Zr2Ni2Si [R-3m]; ML-r²SCAN; K: 157 GPa
rhombohedral Li$_2$WO$_4$ (dilithium tungstate) [R$\bar{3}$, rhombohedral], (01$\bar{1}$2) facet, from the bulk band edges; ML-r²SCAN; electron affinity: 2.09 eV